{"compound": "tetragonal CePdSi₃", "space_group": "I4mm, #107", "method": "ML-DFT-r2SCAN", "ΔH_f [eV/atom]": -0.70}